Properties predicted by machine learning for known or invented materials (not simulated directly).

compound, method, remark, tensile modulus [GPa]
amorphous Zr98Al2 oxide, ML-r2SCAN+rVV10, a learned potential made the glass, 141
amorphous Al-doped Ta2O5 (10 cation % Al), ML-r2SCAN+rVV10, a learned potential made the glass, 91